Calculated results with some random noise added

## rhombohedral perovskite LaAlO3, missing oxygen atom paired with a missing oxygen atom
approximate HSE06 results
pairing energy for neutral pair from neutral constituents (positive means attraction): 0.2 eV

## monoclinic HfO2, tantalum at the hafnium position paired with indium at the hafnium position
approximate HSE06 results
pairing energy for (In(Hf)–Ta(Hf))⁻ formed from In(Hf)⁻ + Ta(Hf)⁰ (positive means attraction): 0.12 eV

## diamond cubic Si (Fd-3m), sulfur substitutional paired with a boron substitutional
approximate HSE06 results
pairing energy for (B(Si)–S(Si))⁰ formed from B(Si)⁻ + S(Si)⁺ (positive means attraction): 0.31 eV

## InGaZnO4 (P2/m), N on O's site next to N on O's site, an ordered alloy
approximate HSE06 results
transition level (+/-) above Ev: 2.24 eV

## β-Ga2O3 (C2/m), Mg on Ga's site next to a vacancy of Ga
approximate HSE06 results
remark: Mg_Ga–v_Ga(-4) may not be converged; Mg_Ga–v_Ga can rearrange into a lower defect; v_Ga can rearrange into a lower defect
pairing energy for (Mg(Ga)–v(Ga))⁴⁻ formed from Mg(Ga)⁻ + v(Ga)³⁻ (positive means attraction): -0.67 eV

## zincblende ZnSe (F-43m), Ga(i) migration, q = +1
approximate r²SCAN results
3D migration energy barrier Em: 0.56 eV

## 2H-AlN, zirconium at the aluminum position paired with boron at the aluminum position
approximate HSE06 results
donor level (+/0) above Ev: 4.27 eV

## MgO (Fm-3m), N on O's site next to a vacancy of Mg
approximate HSE06 results
remark: N_O–v_Mg can rearrange into a lower defect
transition level (+/-) above Ev: 1.81 eV

## ordered Hf0.5Zr0.5O2 (Pc), magnesium at the hafnium position paired with carbon at the oxygen position, an ordered alloy
approximate HSE06 results
pairing energy for (C(O)–Mg(Hf))²⁻ formed from C(O)⁰ + Mg(Hf)²⁻ (positive means attraction): 0.53 eV

## zinc-blende CdTe (F-43m), P on Te's site next to P on Te's site
approximate HSE06 results
pairing energy for (P(Te)–P(Te))²⁻ formed from P(Te)⁻ + P(Te)⁻ (positive means attraction): -0.2 eV

## cuprite Cu2O (Pn-3m), P(i) migration, q = +1
approximate r²SCAN results
remark: At the highest saddle the closed shell isn't the lowest electronic state
3D migration energy barrier Em: 1.45 eV

## m-ZrO2, silicon at the zirconium position paired with niobium at the zirconium position
approximate HSE06 results
remark: some electrons of Nb_Zr–Si_Zr(-2) may be the host's own
double acceptor level (-/2-) above Ev: 4.67 eV

## C (Fd-3m), tin substitutional paired with a boron substitutional
approximate HSE06 results
donor level (+/0) above Ev: 1.34 eV

## 4H-SiC, titanium at the silicon position paired with chlorine at the carbon position
approximate HSE06 results
pairing energy for (Cl(C)–Ti(Si))²⁺ formed from Cl(C)²⁺ + Ti(Si)⁰ (positive means attraction): 1.6 eV

## diamond-cubic Ge (Fd-3m), Al on Ge's site next to Al on Ge's site
approximate HSE06 results
double acceptor level (-/2-) above Ev: 0.02 eV

## alpha-BeO, missing beryllium atom paired with fluorine at the oxygen position
approximate HSE06 results
pairing energy for (F(O)–v(Be))³⁻ formed from F(O)⁻ + v(Be)²⁻ (positive means attraction): 0.2 eV

## 2H-WSe2, interstitial hydrogen atom paired with niobium at the tungsten position
approximate HSE06 results
pairing energy for (Nb(W)–H(i))⁰ formed from Nb(W)⁻ + H(i)⁺ (positive means attraction): 0.18 eV

## alpha-quartz SiO2 (P3221), C on O's site next to interstitial K
approximate HSE06 results
remark: C_O–K_i(+3) may not be converged; the host may rearrange around C_O–K_i(+3)
pairing energy for Fermi level at the valence band maximum (positive means attraction): -0.92 eV

## wurtzite ZnO (P6_3mc), sulfur at the oxygen position paired with copper at the zinc position
approximate HSE06 results
remark: Cu_Zn–S_O(+4) may not be converged; Cu_Zn–S_O can rearrange into a lower defect
transition level (4+/2+) above Ev: 0.49 eV

## hafnon (HfSiO4), missing silicon atom paired with phosphorus at the silicon position
approximate HSE06 results
remark: P_Si–v_Si can rearrange into a lower defect; v_Si(0) can rearrange into a lower defect; v_Si can rearrange into a lower defect
pairing energy for neutral pair from neutral constituents (positive means attraction): 3.99 eV

## zincblende GaP (F-43m), Be(i) migration, q = +2
approximate r²SCAN results
3D migration energy barrier Em: 1.02 eV

## rutile GeO2, nitrogen at the oxygen position paired with nitrogen at the oxygen position
approximate HSE06 results
remark: the host may rearrange around N_O–N_O(+4)
transition level (4+/3+) above Ev: 0.91 eV

## rutile TiO2 (P42/mnm), F on O's site next to F on O's site
approximate HSE06 results
remark: sensitive to the host's soft mode
pairing energy for Fermi level in the middle of the gap (positive means attraction): -0.17 eV

## zincblende GaSb, zinc at the gallium position paired with tellurium at the antimony position
approximate HSE06 results
pairing energy for neutral pair from neutral constituents (positive means attraction): 1.41 eV